Estimated by a model fitted to DFT

According to ML-r2SCAN+rVV10, a Lu (0001)/PdSb2 (111) stack has a work per unit area to separate the interface into two free surfaces of 3.4 J/m². At the ML-r2SCAN+rVV10 level, a Cr2AlC (0001)/BaSiN2 (010) stack (remark: this method failed a lab check: work of separation) shows a work per unit area to separate the interface into two free surfaces of 0.9 J/m². According to ML-r2SCAN+rVV10, a Ca3VN3 (010)/Na2Te (111) stack has a work per unit area to separate the interface into two free surfaces of 0.8 J/m². According to ML-r2SCAN+rVV10, a BaNbO3 (110)/Ba3V2O8 (01-12) stack (remark: this method failed a lab check: work of separation) has a work per unit area to separate the interface into two free surfaces of 1.4 J/m². According to ML-r2SCAN+rVV10, a Ti9Se2 (100)/LaH2 (111) stack has a work per unit area to separate the interface into two free surfaces of 1.9 J/m². According to ML-r2SCAN+rVV10, an AlAs (100)/cubic GeTe (100) stack has a work per unit area to separate the interface into two free surfaces of 1 J/m². According to ML-r2SCAN+rVV10, P63/mmc Pr(0001) on Pm-3m Ti3AlN(111) has a work per unit area to separate the interface into two free surfaces of 2.6 J/m². According to ML-r2SCAN+rVV10, a BaSiO3 (001)/Rb2ZnCl4 (001) stack has a work per unit area to separate the interface into two free surfaces of 0.5 J/m². According to ML-r2SCAN+rVV10, a Pd (100)/ZrSi2 (010) stack has a work per unit area to separate the interface into two free surfaces of 5 J/m². At the ML-r2SCAN+rVV10 level, an Ir (111)/TaSe3 (10-1) stack shows a work per unit area to separate the interface into two free surfaces of 1 J/m². At the ML-r2SCAN+rVV10 level, a Ta4AlC3 (0001)/hexagonal MoS2 (0001) stack (remark: this method failed a lab check: work of separation) shows a work per unit area to separate the interface into two free surfaces of 2.1 J/m². According to ML-r2SCAN+rVV10, Li(110) on LaAlO3(10−14) (rhombohedral perovskite structure) (remark: this method failed a lab check: a work of adhesion's change between two substrates) has a reversible work per unit area to separate the interface into two free surfaces of 1.3 J/m². According to ML-r2SCAN+rVV10, a Co2MnSi (111)/Fe3C (010) stack has a work per unit area to separate the interface into two free surfaces of 4.8 J/m². At the ML-r2SCAN+rVV10 level, a TiIr3 (100)/CuGaS2 (110) stack (remark: this method failed a lab check: work of separation) shows a work per unit area to separate the interface into two free surfaces of 2.6 J/m². At the ML-r2SCAN+rVV10 level, a cubic ZnS (100)/Si (100) stack shows a work per unit area to separate the interface into two free surfaces of 1.6 J/m². According to ML-r2SCAN+rVV10, a ScPt3 (100)/Na (110) stack has a work per unit area to separate the interface into two free surfaces of 2 J/m². At the ML-r2SCAN+rVV10 level, an ε-GaSe (0001)/BaO2H2 (001) stack shows a work per unit area to separate the interface into two free surfaces of 0.3 J/m². At the ML-r2SCAN+rVV10 level, P63/mmc Ti3AlC2(0001) on Im-3m Nb(110) shows a work per unit area to separate the interface into two free surfaces of 4.3 J/m². According to ML-r2SCAN+rVV10, an Ir (111)/Nd2O2Se (01-11) stack (remark: this method failed a lab check: work of separation) has a work per unit area to separate the interface into two free surfaces of 1.5 J/m². According to ML-r2SCAN+rVV10, an Y2Si2O7 (110)/PbSe (110) stack has a work per unit area to separate the interface into two free surfaces of 0.5 J/m². According to ML-r2SCAN+rVV10, Fm-3m TaN(100) on I4/mmm TaNi2(110) has a work per unit area to separate the interface into two free surfaces of 3.2 J/m². At the ML-r2SCAN+rVV10 level, P63/mmc Co(0001) on Pm-3m Ba3SnO(100) shows a work per unit area to separate the interface into two free surfaces of 1.9 J/m². According to ML-r2SCAN+rVV10, a KHgF3 (100)/AgScO2 (0001) stack has a work per unit area to separate the interface into two free surfaces of 1.2 J/m². According to ML-r2SCAN+rVV10, a Ti3SiC2 (0001)/Ir3Si (101) stack has a work per unit area to separate the interface into two free surfaces of 6.2 J/m².